Estimated by a model fitted to DFT

ML-HSE06 gives the As_Si-O_Si complex in 4H-SiC (remark: shallow levels aren't counted) a +3/+2 level relative to the VBM of 0.1 eV.